Machine-learning estimates, not calculations

Crystal & Space group & System & Functional & Remark & Result \\
\hline
HfZrO4 & Pc & substitutional Cu on the Hf sublattice paired with a Si_Hf substitution, an ordered alloy & estimated HSE06 & - & binding energy (Fermi level at mid-gap) 0.78 eV \\
4H-SiC & - & vacancy-assisted O on C sites (with V_C), q = -2 & surrogate r2SCAN & - & rate-limiting migration barrier 3.76 eV \\
Y2O3 & Ia-3 & Cl_int with charge +1, bixbyite & surrogate r2SCAN & - & migration enthalpy 1.64 eV \\
beta-Si3N4 & - & C at a site normally held by N adjacent to the Mn_Si substitutional defect & estimated HSE06 & - & pair binding energy at total charge +1 0.44 eV \\
monoclinic HfO2 & - & single F interstitial paired with one Be atom in an interstitial position at nearest-neighbour distance & estimated HSE06 & - & defect-pair binding energy for Be_i(0) + F_i(-1) → Be_i–F_i(-1) 0.34 eV \\
BN & - & Cl_N–V_N complex carrying total charge +3, zinc-blende & ML-r2SCAN & - & long-range migration barrier 6.87 eV \\
zinc-blende GaAs & F-43m & Al_Ga-Mg_Ga complex & surrogate HSE06 & - & pair binding energy for a Fermi level at the valence band's top -0.01 eV \\
zinc-blende ZnS & - & first-neighbour pair formed by Cl at a site normally held by S and the Si_Zn substitutional defect & ML-predicted HSE06 & - & complex binding energy, Cl_S(+1) + Si_Zn(+2) → Cl_S–Si_Zn(+3) -1.24 eV \\
rutile SnO2 & - & Sc_Sn-Zn_Sn complex & estimated HSE06 & - & fixed-charge binding energy (q = +1) 1.12 eV \\
monoclinic ZrO2 & P21/c & 1NN complex of the C-on-O substitution with the Be-on-Zr substitution & ML-estimated HSE06 & - & energy released by the reaction Be_Zr(0) + C_O(+6) → Be_Zr–C_O(+6) 2.86 eV \\
crystalline InGaZnO4, with Ga and Zn ordered in rows & - & Ge_Zn-Hf_Ga complex & estimated HSE06 & - & binding energy in the neutral charge state -0.52 eV \\
alpha-quartz SiO2 & - & complex of a lithium atom occupying a silicon site and a zinc atom occupying a silicon site & ML-estimated HSE06 & - & binding energy of the pair in charge state -3 -0.52 eV \\
rutile GeO2 & - & Lu on the Ge site next to a Cl interstitial & ML-HSE06 & shallow levels aren't counted & transition level above valence band (0/-2) 3.31 eV \\
beta-Ga2O3 & C2/m & S at a site normally held by O and the Mo_Ga substitutional defect side by side & ML-estimated HSE06 & shallow levels aren't counted & position of the +6/+5 level above the VBM 0.48 eV \\
CaF$_2$ & Fm$\bar{3}$m, #225 & tin substitutional on calcium adjacent to interstitial vanadium & ML-estimated HSE06 & shallow levels aren't counted & (+1/0) charge transition level above the VBM 7.09 eV \\
c-Si & - & 1NN complex of Si at an interstitial site with the Pd-on-Si substitution & ML-HSE06 & shallow levels aren't counted & +1/0 ionization level above the VBM 0.49 eV \\
TiO2 & - & interstitial Br carrying total charge +3, rutile & surrogate r2SCAN & - & migration enthalpy 1.16 eV \\
zinc-blende InP & F-43m & B substituting for In paired with Si at an In site & ML-predicted HSE06 & - & energy gain upon B_In(0) + Si_In(+1) → B_In–Si_In(+1) -0.09 eV \\
MgO & Fm-3m & Cl_O-V_O pair in charge state +3, rock-salt & ML-r2SCAN & - & hopping barrier for long-range diffusion 2.4 eV \\
C & Fd-3m & vacancy-mediated Si diffusion, diamond-cubic, on C's site, paired with a vacancy of C, charge 0 & ML-HSE06 & - & energy barrier for diffusion (excluding formation) 8.29 eV \\
bulk 2H-MoS2 & - & mobile interstitial Y carrying total charge +3 & estimated r2SCAN & - & migration barrier 1.46 eV \\
cuprite (Cu2O) & - & substitutional Sn on the Cu sublattice beside a Mg_Cu substitution & ML-estimated HSE06 & shallow levels aren't counted & transition level for +1/0 relative to the VBM 1.17 eV \\
GaN & P63mc & Fe migration by the interstitial mechanism, wurtzite, charge +3 & ML-r2SCAN & - & kinetic barrier to long-range diffusion 1.47 eV \\
HfSiO4 & I41/amd & nearest-neighbor pair of P substituting for Hf and N in place of one O atom & ML-HSE06 & - & binding energy (positive if they attract) (N_O(+5) + P_Hf(+1) → N_O–P_Hf(+6)) -0.08 eV \\
α-Al2O3 & - & I-on-O substitution and the H interstitial side by side & ML-predicted HSE06 & - & charge-conserving binding energy for I_O(+1) + H_i(-1) → I_O–H_i(0) 0.95 eV \\
α-SnO & P4/nmm & aluminum substituting for tin next to a tantalum atom occupying a tin site & ML-HSE06 & - & reaction energy gain for Al_Sn(+1) + Ta_Sn(+1) → Al_Sn–Ta_Sn(+2) -0.16 eV \\
AlAs & F-43m & interstitial Ga atoms, q = +1, zinc-blende & ML-predicted r2SCAN & - & kinetic barrier to long-range diffusion 1.2 eV \\
zircon, ZrSiO4 & - & Lu atom at an interstitial site in the +3 charge state & estimated r2SCAN & - & migration energy 0.97 eV \\
wurtzite AlN & P63mc & Cr_i defect and a single Zr atom replacing Al on neighbouring sites & ML-predicted HSE06 & - & energy gain upon Zr_Al(+1) + Cr_i(+3) → Zr_Al–Cr_i(+4) -1.44 eV \\